NdHfPS6 in P312 by ML-DFT-HSE06 -> static dielectric constant 13.7
MnSi/H-terminated diamond (111) Schottky junction by ML-r2SCAN with HSE06 band edges (remark: this method failed a lab check) -> Schottky barrier to the conduction band 4.86 eV